# Predictions of a model fitted to DFT (not first-principles results)

Q: What does ML-DFT-r2SCAN give for neodymium magnesium titanate (Nd2MgTiO6) [R3, no. 146]?
A: The static ε_r is 26.8.

Task: estimate the ML-DFT-r2SCAN result for HfNb2O7 [Pnma, no. 62].
Answer: static ε_r 27.0

Task: estimate the ML-r²SCAN+U+rVV10 and HSE06 result for CuAuCrO5 [Cmme, no. 67].
Answer: static ε_r 8.1

Task: estimate the ML-r²SCAN+U and HSE06 result for MnRh2O4 [P42/mbc, no. 135].
Answer: static ε_r 10.3

Task: estimate the ML-DFT-r2SCAN result for Zn2HfTiN4 [P21, no. 4].
Answer: static ε_r 16.3

Task: estimate the ML-r²SCAN and r²SCAN+rVV10 result for K3BaYZrSb4 [P-1, no. 2].
Answer: static ε_r 12.0

Task: estimate the ML-DFT-r2SCAN result for Be2In2O5 [P-1, no. 2].
Answer: static ε_r 11.5

Q: What does ML-r²SCAN and r²SCAN+rVV10 give for potassium thioantimonate (K3SbS4) [Pnma, no. 62]?
A: The static ε_r is 8.0.

Task: estimate the ML-r²SCAN+U, with HSE06's ε∞ result for BaZn3Sn4O12 [Im-3].
Answer: static ε_r 17.0

Q: What does ML-DFT-r2SCAN give for Ba5(PS4)3F [P63/m, no. 176]?
A: The static ε_r is 8.9.

Task: estimate the ML-DFT-r2SCAN result for rubidium zinc phosphate (RbZnPO4) [P21, no. 4].
Answer: static ε_r 6.40

Task: estimate the ML-r²SCANh result for Ba3ZnTiMoO9 [P63mc, no. 186].
Answer: static ε_r 24.8

Task: estimate the ML-DFT-r2SCAN result for Cs5Au5HgBi4 [C2/m, no. 12].
Answer: static ε_r 13.3

Q: What does ML-r²SCAN+rVV10 and PBEsol+U give for NaYbS2 [Cmc21, no. 36]?
A: The static ε_r is 13.8.

Task: estimate the ML-r²SCAN+U and HSE06 result for YbFeTeO6 [P-31c, no. 163].
Answer: static ε_r 13.3

Q: What does ML-HSEsol give for CaAl4S7 [Pmn21, no. 31]?
A: The static ε_r is 8.6.

Task: estimate the ML-DFT-HSE06 result for Ca2ScInGa2O8 [C2/m, no. 12].
Answer: static ε_r 11.9

Task: estimate the ML-DFT-r2SCAN result for Sr3Li14Ti2P10 [Immm, no. 71].
Answer: static ε_r 16.9

Q: What does ML-r²SCAN and HSE06 give for Sr3CaMn4P4F4 [P4/nmm, no. 129]?
A: The static ε_r is 14.7.

Q: What does ML-r²SCAN+U and HSE06 give for Na3UF7 [Cm, no. 8]?
A: The static ε_r is 7.9.

Q: What does ML-r²SCAN and r²SCAN+rVV10 give for Ag2ZnSnSeS3 [Cm, no. 8]?
A: The static ε_r is 10.2.

Q: What does ML-r²SCAN and r²SCAN+rVV10 give for LiAlSeS [Pmm2, no. 25]?
A: The static ε_r is 6.8.

Q: What does ML-DFT-r2SCAN give for CaAl4O7 [C2/c]?
A: The static ε_r is 7.8.

Q: What does ML-DFT-r2SCAN give for Ba5Ca2O5(O2)2 [I4/mmm, no. 139]?
A: The static ε_r is 27.3.